1. W₀.₇₃Ge₀.₁₅B₀.₁₂O₂.₆₇ glass: ML-r2SCAN+rVV10 (remark: a learned potential made the glass) gravimetric density 4.90 g/cm3
2. amorphous Ti62Lu34Nb4 oxide: ML-r2SCAN+rVV10 (remark: a learned potential made the glass) gravimetric density 5.91 g/cm3
3. amorphous In63Zn28La9 oxide: ML-r2SCAN+rVV10 (remark: a learned potential made the glass) gravimetric density 6.55 g/cm3
4. Zr₀.₆₂Hf₀.₃₈OxNy glass (N/(N+O) = 0.3): ML-r2SCAN+rVV10 (remark: a learned potential made the glass) gravimetric density 7.23 g/cm3
5. Si₀.₅₉B₀.₄₁OxNy glass (N/(N+O) = 0.32): ML-r2SCAN+rVV10 (remark: a learned potential made the glass) gravimetric density 2.24 g/cm3
6. Si₂₉Te₇₁ glass: ML-r2SCAN+rVV10 (remark: a learned potential made the glass) gravimetric density 4.51 g/cm3
7. As₂₁B₆Ga₂₃S₅₀ glass: ML-r2SCAN+rVV10 (remark: a learned potential made the glass) gravimetric density 3.41 g/cm3
8. amorphous P56Mo44 oxynitride with 22% N: ML-r2SCAN+rVV10 (remark: a learned potential made the glass) gravimetric density 3.82 g/cm3
9. non-crystalline B₁₅Co₆₈Cu₉Mo₈: ML-r2SCAN (remark: a learned potential made the glass) gravimetric density 8.70 g/cm3
10. amorphous Si35Ge17Se38S10: ML-r2SCAN+rVV10 (remark: a learned potential made the glass) gravimetric density 3.46 g/cm3
11. Ag₂₂As₄₈Se₃₀ glass: ML-r2SCAN+rVV10 (remark: a learned potential made the glass) gravimetric density 5.83 g/cm3
12. Ag₃₉Se₆₁ glass: ML-r2SCAN+rVV10 (remark: a learned potential made the glass) gravimetric density 6.55 g/cm3